Estimates for ideal, clean interfaces

- Na (110) (Im-3m) on top of SrAg5 (11-21) (P6/mmm): ML-estimated r2SCAN+rVV10 work per unit area to separate the interface into two free surfaces 1.05 J m⁻²
- In (101) on top of V-terminated V2AlC (0001): ML-estimated r2SCAN+rVV10 (remark: this method has passed no lab check, and failed one on pairs that react) reversible work per unit area to separate the interface into two free surfaces 3.12 J m⁻²
- Pm-3m ThTe(110) on Pnma GeSe(001): ML-estimated r2SCAN+rVV10 (remark: this method failed a lab check: work of separation) work per unit area to separate the interface into two free surfaces 1.25 J m⁻²
- Ti2O3 (0001) (R-3c) on top of LaMg3 (111) (Fm-3m): ML-estimated r2SCAN+rVV10 work per unit area to separate the interface into two free surfaces 1.95 J m⁻²
- HfTe2 (0001) (P-3m1) on top of KNO3 (11-20) (R3m): ML-estimated r2SCAN+rVV10 (remark: this method failed a lab check: work of separation) work per unit area to separate the interface into two free surfaces 0.21 J m⁻²
- Ti2N (210) (P4_2/mnm) on top of BaMg2Bi2 (10-11) (P-3m1): ML-estimated r2SCAN+rVV10 (remark: this method failed a lab check: work of separation) work per unit area to separate the interface into two free surfaces 1.5 J m⁻²
- LiO (10-12) (P6_3/mmc) on top of Ba2PbO4 (001) (I4/mmm): ML-estimated r2SCAN+rVV10 work per unit area to separate the interface into two free surfaces 1.15 J m⁻²
- Cd (0001) on top of Na2O (111): ML-estimated r2SCAN+rVV10 (remark: this method failed a lab check: a work of adhesion's change between two substrates) reversible work per unit area to separate the interface into two free surfaces 0.49 J m⁻²